Formula  Space group  Method  Electrical resistivity times electron mean free path (ρ·λ) for transport along the best axis [×10⁻¹⁶ Ω m²]
hexagonal CeIn₂  P6₃/mmc, no. 194  ML-r2SCAN  100
rhombohedral FFe₆S₈  R3̄, no. 148  ML-r2SCAN  48.4
hexagonal Bi₅SeSn₃  P6₃/mcm, no. 193  ML-r2SCAN  20.3
triclinic Au₅Pd₄Sb₂  P1̄, no. 2  ML-r2SCAN  14.3